Estimates for ideal, clean interfaces

At the estimated r2SCAN+rVV10 level, Pm-3m YMg(100) on Pnma Ir3Si4(100) shows a work of separation of 3.87 J m⁻².
At the estimated r2SCAN+rVV10 level, a NbPd3(001) [I4/mmm]/Os(10-10) [P63/mmc] junction shows a work of separation of 5.92 J m⁻².
According to estimated r2SCAN+rVV10, a BaPd(010) [Cmcm]/Ti3AlC(110) [Pm-3m] junction has a work of separation of 1.82 J m⁻².
At the estimated r2SCAN+rVV10 level, I41/amd Sn(110) on P63/mmc Mg(10-11) shows a work of separation of 1.42 J m⁻².
At the estimated r2SCAN+rVV10 level, a ScSi(001) [Cmcm]/PdSi(101) [Pnma] junction shows a work of separation of 2.27 J m⁻².
According to estimated r2SCAN+rVV10, a Be(0001) [P63/mmc]/CaAg(001) [Cmcm] junction has a work of separation of 2.18 J m⁻².
According to estimated r2SCAN+rVV10, a NdScO3(100) [Pnma]/WS2(0001) [P63/mmc] junction has a work of separation of 0.49 J m⁻².
At the estimated r2SCAN+rVV10 level, a MoO2(10-1) [P21/c]/La10Si8O3(10-10) [P6/mmm] junction shows a work of separation of 2.14 J m⁻².
At the estimated r2SCAN+rVV10 level, Pm-3m PaIr3(111) on Fm-3m CaS(100) (remark: this method failed a lab check: work of separation) shows a work of separation of 1.35 J m⁻².
At the estimated r2SCAN+rVV10 level, a TaN(11-20) [P-62m]/KLaS2(10-14) [R-3m] junction (remark: this method failed a lab check: work of separation) shows a work of separation of 0.74 J m⁻².
At the estimated r2SCAN+rVV10 level, a PtSb(10-10) [P63/mmc]/CdTe(110) [F-43m] junction (remark: this method failed a lab check: work of separation) shows a work of separation of 0.37 J m⁻².
According to estimated r2SCAN+rVV10, TiAl(101) on a Mo2B(101) substrate (remark: this method has passed no lab check, and failed one on pairs that react) has a work of separation of 4.1 J m⁻².
According to estimated r2SCAN+rVV10, a ScGe(010) [Cmcm]/Co2Si(100) [Pnma] junction has a work of separation of 3.64 J m⁻².
At the estimated r2SCAN+rVV10 level, Cmcm Y3Ge4(001) on P6/mmm TaB2(10-11) shows a work of separation of 2.06 J m⁻².
According to estimated r2SCAN+rVV10, a Mo2B(211) [I4/mcm]/Rh(110) [Fm-3m] junction has a work of separation of 5.36 J m⁻².
At the estimated r2SCAN+rVV10 level, Fd-3m ZrMo2(111) on I4/mcm TiSb2(112) shows a work of separation of 3.98 J m⁻².
At the estimated r2SCAN+rVV10 level, a Ta2Si(112) [I4/mcm]/YbHg(111) [Pm-3m] junction shows a work of separation of 2.49 J m⁻².
According to estimated r2SCAN+rVV10, a NdHg(111) [Pm-3m]/InSb(111)A [F-43m] junction (remark: this method failed a lab check: work of separation) has a work of separation of 1.8 J m⁻².
At the estimated r2SCAN+rVV10 level, a V5Si3(100) [I4/mcm]/HfRu(100) [Pm-3m] junction shows a work of separation of 6.07 J m⁻².
According to estimated r2SCAN+rVV10, R-3c RhF3(01-12) on R-3c GaF3(01-12) has a work of separation of 2.09 J m⁻².
At the estimated r2SCAN+rVV10 level, I-42d CdSiAs2(101) on Imma Zn2SnO4(001) [spinel (100)] shows a work of separation of 0.85 J m⁻².
At the estimated r2SCAN+rVV10 level, R-3m As(0001) on Cmcm BaPdS2(110) (remark: this method failed a lab check: work of separation) shows a work of separation of 0.36 J m⁻².
According to estimated r2SCAN+rVV10, P63/mmc Er(0001) on P6/mmm LaCu2(10-11) has a work of separation of 2.29 J m⁻².
According to estimated r2SCAN+rVV10, Cd(0001) on NiSi(111) (MnP structure) (remark: this method has passed no lab check, and failed one on pairs that react) has a work of separation of 1.6 J m⁻².